Zr3NbCu2Al3 in P-62m
functional: ML-r²SCAN
ε_2^inter(1.5 eV): 25.2

AgHf4C3 in P63/mmc, hexagonal
functional: ML-r²SCAN
ε_2^inter(1.5 eV): 21.5

Ga2Pd3Mg2 in C2/m, monoclinic
functional: ML-r²SCAN
ε_2^inter(1.5 eV): 18.1

Au3Al9La5Ca3 in Pm-3m, cubic
functional: ML-r²SCAN
ε_2^inter(1.5 eV): 29.4

Zn9Cr8Ag3W4 in P4/mmm
functional: ML-r²SCAN
ε_2^inter(1.5 eV): 36.6

Pd5AuBi4 in I4
functional: ML-r²SCAN
ε_2^inter(1.5 eV): 32.3

In2RuY in P4/nmm, tetragonal
functional: ML-r²SCAN+rVV10
ε_2^inter(1.5 eV): 30.6

AgPt2Zn in R-3m, rhombohedral
functional: ML-r²SCAN
ε_2^inter(1.5 eV): 15.4

Zr2VPd in P4/mmm
functional: ML-r²SCAN
ε_2^inter(1.5 eV): 30.2

Sr5Sc2In2Sb4Pt4 in R-3m, rhombohedral
functional: ML-r²SCAN
ε_2^inter(1.5 eV): 11.5

AlMg2Au in Pmmm, orthorhombic
functional: ML-r²SCAN
ε_2^inter(1.5 eV): 27.7

ScCo4AgSn3Pd3 in R3m
functional: ML-r²SCAN
ε_2^inter(1.5 eV): 23.2

Ru5TaZr4 in P4/mmm, tetragonal
functional: ML-r²SCAN
ε_2^inter(1.5 eV): 23.3

In2Ag2Mg in C2/m, monoclinic
functional: ML-r²SCAN
ε_2^inter(1.5 eV): 31.1

Sr16Ag3Pd21Pt32 in P-42m
functional: ML-r²SCAN
ε_2^inter(1.5 eV): 25.8

Ca4YAgGe4Rh2Au2 in P4/mbm, tetragonal
functional: ML-r²SCAN
ε_2^inter(1.5 eV): 17.7

PdSn3 in Cmcm, orthorhombic
functional: ML-r²SCAN+rVV10
ε_2^inter(1.5 eV): 39.7

Bi3GaHf2 in P-4m2, tetragonal
functional: ML-r²SCAN
ε_2^inter(1.5 eV): 18.2

Hf3InSe2 in P-42m, tetragonal
functional: ML-r²SCAN
ε_2^inter(1.5 eV): 18.7

Ca2AuS2 in P21/m, monoclinic
functional: ML-r²SCAN+rVV10
ε_2^inter(1.5 eV): 1.86

ordered Sr0.5Ca0.5AuAs in Fm-3m, cubic
functional: ML-r²SCAN
ε_2^inter(1.5 eV): 8.3

Pr2RhPd2Zn5 in P4/mbm
functional: ML-r²SCAN
ε_2^inter(1.5 eV): 21.8

Y3P4 in R-3, rhombohedral
functional: ML-r²SCAN
ε_2^inter(1.5 eV): 10.5

PdPt3Ge2 in Pmc21, orthorhombic
functional: ML-r²SCAN
ε_2^inter(1.5 eV): 29.7